Estimates, from a fitted model

Each compound, then its ML-estimated volume per atom [Å³ per atom]
K3Mo2I9 | 38.2
RbFeBr₄ | 33.9
Na₂PdO₂ | 13.22
Rh₈C₂₀Cl₁₉ | 20.9
Cu2As8Se3Br2 | 25.1
MgV₂Cu₂S₈ [P2₁/c] | 19.08
HfO2I2 [C2/m] | 24.9
LaSbTe₂Br₂ | 33.2
Fe2As3H6Sr2BO11 [P-1] | 11.66
Dy₇GaI₁₂ | 37.4
Ag₂SnCdSe₄ | 27.4
K₂IrMo₃O₁₂ | 15.42
Cs₂Ta₆PbBr₁₈ | 29.5
EuV₂La₀.₁₅Y₀.₈₅S₈ | 22.5
Li₂Al₂SiP₄O₁₆ | 11.63
KCa₄AuC₄O₄ | 15.87